Estimates, from a fitted model

# ML-estimated bulk modulus B [GPa]; ML-estimated volume per atom [Å^3]; ML-estimated shear modulus [GPa]; ML-estimated Debye temperature [kelvin]
Cs2SiS4 is 15 32 7.5 157
YRh4Ge12 is 120 17.3 45.7 309
IrRu2Se6 is 150 17.7 85 348
Ca4Rh13C4 is 180 14.1 67 328
LiCaF3 is 75 11.1 44.1 548
rhombohedral Co0.62Ni0.38SnS3 [No. 148] is 57 19.3 31.1 292
CsAl9Pt2 is 90 19.3 48.1 351
Sr3Ca8Ti2Ga2N12 is 90 15.9 49.1 442
CuAs1.6P0.4O4 is 32 14.2 16.2 274
W4Cl2O15 is 41 15.6 21.0 245
MnAsSe3 is 33 24 17.8 195
CaTb2Te4 is 42 33 20.0 184
cubic CeCu4Sb12 [No. 204] is 68 25 33.7 234
Ti0.8V0.2 is 110 16.8 34.2 294